These calculated values have been blurred a little, so none is exact.

Entry for monoclinic niobium pentoxide (001) with a trigonal calcium magnesium nitride (0001) overlayer: approximate r2SCAN+rVV10 with HSE06 band edges conduction offset (film less substrate) = 1.78 eV.
Approximate DFT (r2SCAN) upper bound on the migration barrier (within the (2 0 -1) plane) for Cu_i migration in θ-aluminum oxide (q=+1): about 1.94 eV.
Result for the F-doped Rh Σ19(331) grain boundary (large-volume substitutional site), approximate r2SCAN (Ansatz, on a learned potential's structure, mesh ang: 32) level, segregation energy per defect: -2.6 eV.
If you need the valence offset (film less substrate) for orthorhombic SrCaSi(100) with a zircon-type calcium chromate (110) overlayer, approximate r2SCAN+rVV10 with HSE06 band edges gives -2.66 eV.
Approximate hybrid DFT (HSE06) predicts the migration barrier (in all three dimensions) for vacancy-assisted diffusion of substitutional S on O sites in zircon-type ZrSiO4 (q=+2) to be 2.30 eV.
The approximate HSE06 with spin–orbit coupling functional places the hole barrier from the first layer into the second for the junction between In0.375Ga0.625As0.5625Sb0.4375 and InAsSb (Sb content 18.75%) on a (001) InAs0.8125P0.1875 substrate at about 0.17 eV.
